Machine-learning estimates, not calculations

formula & functional & remark & result \\
\hline
α-Ti3SiC2(0001)/rhombohedral RbTbS2(0001) & ML-estimated r2SCAN+rVV10 & this method failed a lab check: work of separation & interface separation energy 0.46 J/m2 \\
Immm Nb3B4(101) on Fm-3m Au(100) & ML-estimated r2SCAN+rVV10 & - & interface separation energy 3.33 J/m2 \\
tetragonal Pt3Ge(112)/orthorhombic CaSc2O4(001) & ML-estimated r2SCAN+rVV10 & this method failed a lab check: work of separation & interface separation energy 1.46 J/m2 \\
tetragonal CuAu(101)/hexagonal Ru(0001) & ML-estimated r2SCAN+rVV10 & - & interface separation energy 3.43 J/m2 \\
orthorhombic BaPd(010)/hexagonal Ti(10-11) & ML-estimated r2SCAN+rVV10 & - & interface separation energy 1.93 J/m2 \\
MgCu2-type ScNi2(100)/cubic K2SnCl6(110) & ML-estimated r2SCAN+rVV10 & this method failed a lab check: work of separation & interface separation energy 1.62 J/m2 \\
tetragonal CoPt(100)/rhombohedral KSmS2(10-14) & ML-estimated r2SCAN+rVV10 & this method failed a lab check: work of separation & interface separation energy 1.67 J/m2 \\
orthorhombic Zr2Se(100)/rhombohedral RbHoS2(0001) & ML-estimated r2SCAN+rVV10 & this method failed a lab check: work of separation & interface separation energy 0.28 J/m2 \\
P6/mmm NdGa2(10-11) on P21/c Pd7Se2(10-1) & ML-estimated r2SCAN+rVV10 & - & interface separation energy 2.98 J/m2 \\
CsCl-type ErMg(100)/tetragonal Sr2TiO4(001) & ML-estimated r2SCAN+rVV10 & this method failed a lab check: work of separation & interface separation energy 2.31 J/m2 \\
Pnma SrCaGe(001) on Pnma MoO3(100) & ML-estimated r2SCAN+rVV10 & - & interface separation energy 2.19 J/m2 \\
cubic Mo3Ga(110)/hexagonal Hf5Al3N(10-10) & ML-estimated r2SCAN+rVV10 & - & interface separation energy 4.27 J/m2 \\
Cu(001) on Ni2B(101) (CuAl2 structure) & ML-estimated r2SCAN+rVV10 & this method has passed no lab check, and failed one on pairs that react & work of interfacial separation per unit area 3.87 J/m2 \\
Cmc21 Ge2ON2(110) on Pca21 HfO2(110) & ML-estimated r2SCAN+rVV10 & - & interface separation energy 2.22 J/m2 \\
Fm-3m K2Se(110) on Pnma GeSe(001) & ML-estimated r2SCAN+rVV10 & - & interface separation energy 0.52 J/m2 \\
hcp Er(10-10)/orthorhombic HfSi(001) & ML-estimated r2SCAN+rVV10 & - & interface separation energy 2.73 J/m2 \\
hexagonal Hf3Al3C5(0001)/simple cubic Po(100) & ML-estimated r2SCAN+rVV10 & - & interface separation energy 2.05 J/m2 \\
Im-3m K(111) on Fm-3m CaF2(111) & ML-estimated r2SCAN+rVV10 & this method failed a lab check: work of separation & interface separation energy 0.34 J/m2 \\
body-centered cubic Mo(110)/monoclinic As2S3(010) & ML-estimated r2SCAN+rVV10 & this method failed a lab check: work of separation & interface separation energy 2.92 J/m2 \\
monoclinic Cu6Sn5(100)/1:2 ordered perovskite Ba3MgNb2O9(11-20) & ML-estimated r2SCAN+rVV10 & this method failed a lab check: work of separation & interface separation energy 0.85 J/m2 \\
P63/mmc Cr2AlC(10-10) on Fm-3m Cu(110) & ML-estimated r2SCAN+rVV10 & - & interface separation energy 2.26 J/m2 \\
cubic CdTe(110)/cubic C(111) & ML-estimated r2SCAN+rVV10 & - & interface separation energy 1.44 J/m2 \\
cubic CdTe(100)/cubic KHgF3(100) & ML-estimated r2SCAN+rVV10 & - & interface separation energy 1.17 J/m2 \\
F-43m InSb(110) on Pnma BaH2(011) & ML-estimated r2SCAN+rVV10 & - & interface separation energy 0.92 J/m2 \\
Fe(110) deposited on Ru-terminated RuSi(111) & ML-estimated r2SCAN+rVV10 & this method has passed no lab check, and failed one on pairs that react & work of interfacial separation per unit area 3.84 J/m2 \\
Fm-3m HoS(100) on F-43m GaSb(100) & ML-estimated r2SCAN+rVV10 & this method failed a lab check: work of separation & interface separation energy 1.07 J/m2 \\
orthorhombic SiSe2(010)/cubic CaS(100) & ML-estimated r2SCAN+rVV10 & - & interface separation energy 0.24 J/m2 \\
CsCl-type HoMg(110)/orthorhombic MoO3(100) & ML-estimated r2SCAN+rVV10 & this method failed a lab check: work of separation & interface separation energy 4.75 J/m2 \\
hexagonal NiSb(0001)/cubic SrCl2(110) & ML-estimated r2SCAN+rVV10 & this method failed a lab check: work of separation & interface separation energy 1.03 J/m2 \\
P-3m1 Sb2Te(0001) on P42/mnm IrO2(110) & ML-estimated r2SCAN+rVV10 & - & interface separation energy 1.49 J/m2 \\
Fm-3m Yb(111) on Fm-3m ZrC(100) & ML-estimated r2SCAN+rVV10 & - & interface separation energy 1.98 J/m2 \\
cubic FeRh(110)/orthorhombic NiFe2O4(100) [spinel (110)] & ML-estimated r2SCAN+rVV10 & this method failed a lab check: work of separation & interface separation energy 1.96 J/m2 \\